# Estimates from a network trained on simulations for materials that may not exist (not calculations)

Ba2VTe4 (P21/c, #14), neutral tellurium vacancy defect, under tellurium-rich conditions by ML-r²SCAN+U -> formation energy 1.84 eV
Ba2MgTa2GeO10 (P-1, #2), neutral barium vacancy defect, under barium-rich conditions by ML-r²SCAN -> formation energy 10.43 eV